Values estimated by a neural network for materials that may not exist

Calculations on F6NbOP (P21, #4) with ML-hybrid DFT (HSE06) yield an estimated band gap of 4.67 eV.

With ML-hybrid DFT (HSE06), we obtain for KNaTiF6 (P63mc) an estimated band gap of 7.28 eV.

With ML-hybrid DFT (HSE06), we obtain for H4N29 (P-1, #2) an estimated band gap of 3.63 eV.

With ML-hybrid DFT (HSE06), we obtain for B2I2O17Ru3Y3 (P-1, #2) an estimated band gap of 1.46 eV.

Calculations on C7H6N2O2Se (Pna21, #33) with ML-hybrid DFT (HSE06) yield an estimated band gap of 2.97 eV.

Calculations on O4Pt3Tl (Fm-3m, #225) with ML-G0W0 with spin-orbit coupling yield an estimated band gap of 1.47 eV.

Calculations on Ba2La3Ge2O13 (P212121) with ML-hybrid DFT (HSE06) yield an estimated band gap of 1.62 eV.

With an ML model of an optimally tuned hybrid with spin-orbit coupling, we obtain for Tl2SeO3 (P21/c) an estimated band gap of 3.96 eV.

With ML-hybrid DFT (HSE06), we obtain for CsU3O9 (Cmmm) an estimated band gap of 2.68 eV.

With ML-hybrid DFT (HSE06), we obtain for Ba2SrSb2 (Ibam) an estimated band gap of 1.14 eV.

Calculations on Bi8CS4Se3 (R-3m, #166) with ML-hybrid DFT (HSE06) yield an estimated band gap of 0.00 eV.

Calculations on CuS4Y2 (P21/c, #14) with ML-hybrid DFT (HSE06) yield an estimated band gap of 2.60 eV.